{"formula": "I41/amd BaCu2O2(100) on P-6m2 WC(10-11)", "xc": "ML-r2SCAN+rVV10", "remark": "this method failed a lab check", "ideal work of separation (W_sep) [J m⁻²]": 2.83}
{"formula": "I-42m Cu2ZnGeS4(001) on I-42d MgGeP2(100)", "xc": "ML-r2SCAN+rVV10", "remark": "this method failed a lab check", "ideal work of separation (W_sep) [J m⁻²]": 0.86}